# Output of a DFT surrogate for possibly hypothetical materials (not calculations)

crystal; space group; case; method; remark; result
La3Rh5B2; P4/mbm; one rhodium and one lanthanum atom with their lattice sites swapped, charge: 0; ML-r2SCAN; -; site-exchange energy for two neighboring atoms 3.7 eV
CdTi3Te7; Cc; -; ML-HSE06; without LO-TO splitting; highest phonon wavenumber at q = 0 (without LO–TO splitting) 280 1/cm
ordered Cs2Al0.875Ga0.125FeO4; P21/c; -; ML-r2SCAN+U; -; bulk modulus B0 51 GPa
Pmc21 AlGaN2(010) [wurtzite (10-10)] on Fm-3m Li2O(111); -; -; ML-r2SCAN+rVV10 with HSE06 band edges; -; VBO (AlGaN2 − Li2O) 0.5 eV
Ag(111) on Li-ended LiAlO2(101) (γ-LiAlO2 structure); -; -; ML-r2SCAN+rVV10; this method failed a lab check; ideal work of separation (W_sep) 0.5 J m-2
ZrW2/CdTe(001) contact; -; -; ML-r2SCAN with HSE06 band edges; this method failed a lab check; n-SBH 0.4 eV
CsTl4O2N3; P-4m2; -; ML-HSE06; -; estimated band gap 0.3 eV
ZrO2 (zirconia); P21/c; Nb substitutional on Zr; ML-PBE0; further charges may be stable; trap level Et − Ev (+1/0) 3.9 eV
MgCoSb4Cl4O6; P3; -; ML-HSE06; -; estimated band gap 3.8 eV
Ni2Pt3Ga2 (112); Ibam; -; ML-RPBE; -; RPBE-calculated carbon adsorption energy ΔE_C* 2.1 eV
Ga3In8CrO18 (10-1); P21/m; -; ML-r2SCAN; -; VBM depth below vacuum 5.4 eV
TbPO4 (terbium phosphate); Cmce; P-on-Tb antisite defect; ML-r2SCAN with HSE06 band edges; "further charges may be stable; 4f levels left out"; trap level Et − Ev (0/−1) 5.9 eV
V2PdC; P63/mmc; -; ML-PBEsol; -; room-temperature resistivity 24 μΩ cm
C16H12Cl2CoN8; P-1; -; ML-r2SCAN+rVV10; -; CBM effective mass 12 mₑ
Ga3AsP2 (11-20); P63mc; from the bulk band edges; ML-r2SCAN; -; VBM depth below vacuum 5.2 eV
cubic Ir(110)/tetragonal WSi2(110) interface; -; -; ML-r2SCAN+rVV10; this method failed a lab check; separation work 5.7 J m-2